Machine-learning estimates for possibly hypothetical materials (not first-principles results):

We ran ML-r²SCAN on Hf2Ga3Fe4 (P63/mmc) and found that its rms Fermi velocity is 2.25 ×10⁵ m/s.
We ran ML-r²SCAN on tetragonal Co5Ni4Pt4 (I4/m, No. 87) and found that its rms Fermi velocity is 3.61 ×10⁵ m/s.
When tetragonal CrGaAu6 (P4/mmm, No. 123) is calculated with ML-r²SCAN, the rms Fermi velocity is 7.81 ×10⁵ m/s.
When ScIrHf6 (P4/mmm) is calculated with ML-r²SCAN, the rms Fermi velocity is 2.65 ×10⁵ m/s.